Estimated by a model fitted to DFT

ML-estimated HSE06 run on MgO (Fm-3m), Ca on Mg's site next to Fe on Mg's site (remark: shallow levels aren't counted) finished: transition level above valence band (+2/+1) = 0.57 eV
ML-estimated HSE06 run on rutile GeO2 (P4_2/mnm), complex formed by substitutional gallium on the oxygen site and substitutional zinc on the germanium site (remark: shallow levels aren't counted) finished: transition level above valence band (+4/+3) = 0.41 eV
ML-estimated HSE06 run on cubic Y2O3, complex formed by substitutional beryllium on the yttrium site and substitutional fluorine on the oxygen site (remark: shallow levels aren't counted) finished: transition level above valence band (+1/0) = 0.97 eV
ML-HSE06 run on zinc-blende InP (F-43m), Ca on In's site next to interstitial F (remark: shallow levels aren't counted) finished: transition level above valence band (0/-2) = 0.7 eV
surrogate HSE06 run on rutile SnO2, complex formed by substitutional indium on the tin site and substitutional selenium on the oxygen site (remark: shallow levels aren't counted) finished: transition level above valence band (+3/+1) = 1.06 eV
estimated HSE06 run on 4H-SiC, complex formed by substitutional indium on the carbon site and interstitial chlorine (remark: shallow levels aren't counted) finished: transition level above valence band (+2/+1) = 0.67 eV
ML-predicted HSE06 run on zinc-blende GaAs (F-43m), Se on As's site next to Ti on Ga's site (remark: shallow levels aren't counted) finished: transition level above valence band (+1/0) = 1.33 eV
surrogate HSE06 run on quartz (SiO2) (P3_221), complex formed by substitutional carbon on the oxygen site and the oxygen self-interstitial (remark: shallow levels aren't counted) finished: transition level above valence band (+1/0) = 2.73 eV